* YBiOSe2 [P4/nmm]: ML-r²SCAN+rVV10 energy separation between the two lowest conduction bands 0.00 eV
* Sc2PoS2 [Immm]: ML-r²SCAN+rVV10 energy separation between the two lowest conduction bands 0.35 eV
* RbV3O8 [P21/m]: ML-r²SCAN energy separation between the two lowest conduction bands 0.04 eV
* Sr$_{2}$GaVS$_{6}$ [Fddd]: ML-r²SCAN energy separation between the two lowest conduction bands 0.02 eV
* C16H17BrN2O3 [P-1]: ML-r²SCAN+rVV10 energy separation between the two lowest conduction bands 0.07 eV
* Ba$_{3}$AgHBrF$_{3}$ [Imm2]: ML-r²SCAN energy separation between the two lowest conduction bands 1.44 eV
* C$_{14}$H$_{18}$N$_{2}$OS [P-1]: ML-r²SCAN+rVV10 energy separation between the two lowest conduction bands 0.09 eV
* RbCd$_{11}$As$_{3}$I$_{14}$ [C2/m]: ML-r²SCAN+rVV10 energy separation between the two lowest conduction bands 0.52 eV